At the ML-r2SCAN+rVV10 level, Hf2Y3RbO9 (space group No. 121) shows a heat of formation of -3.65 eV per atom. According to ML-r2SCAN+rVV10, amorphous Ga38In18Ta44 (remark: a learned potential made the glass) has a tensile modulus of 110 GPa. According to ML-r2SCAN+U+rVV10, MnHCO3 (space group P21/c) has a CBM effective mass of 5.7 m_0. At the ML-r2SCAN+rVV10 level, YKS2 (space group No. 166) (at 300 K) shows an isotopically pure κph of 5.9 W/(m·K). At the ML-HSE06 level, B6H8N10S10 (space group No. 2) shows a predicted band gap of 3.16 eV. According to ML-r2SCAN+rVV10, the C15 ScNi2(110)/trigonal SiO2(10-10) interface (remark: this method failed a lab check) has a work of separation per unit area of 3.40 J m-2. At the ML-r2SCAN level, ordered Sr0.25Ca0.75Sn2O3 (space group No. 14) shows a predicted band gap of 1.80 eV. At the ML-r2SCAN level, HgTi2N (space group No. 194) shows a ρ(300 K) of 19.6 uOhm cm. At the ML-r2SCAN level, Ca3B2N4 (space group No. 71) shows an electronic contribution to the dielectric constant of 4.18. According to ML-r2SCAN with HSE06's shift, glassy S-C-Sn (26 at.% C and 25 at.% Sn, balance S) (remark: a learned potential made the glass; this method failed a lab check) has a predicted Tauc bandgap Eg of 1.72 eV. According to ML-r2SCAN, V3Cd2AgSr2O12 (space group No. 142) has a rigidity modulus of 36.1 GPa. At the ML-r2SCAN level, YScZr4V6N6 (space group Pmm2) shows a mean linear CTE at 300 K of 6.4 ppm/°C. At the ML-HSE06 level, Cu3La3GeSb3 (space group No. 161) shows a predicted band gap of 0.00 eV. According to ML-r2SCAN+rVV10, the hexagonal Nb5N6(0001)/hexagonal Hf2S(0001) interface (remark: this method failed a lab check) has a work of separation per unit area of 3.59 J m-2. According to ML-r2SCAN+rVV10, CdCN3H6Cl3 (space group No. 12) (remark: without LO-TO splitting) has a top zone-centre optical mode of 3656 cm-1. According to ML-r2SCAN, the (001) surface of Mn3Dy (space group No. 63) has a work function φ of 3.48 eV.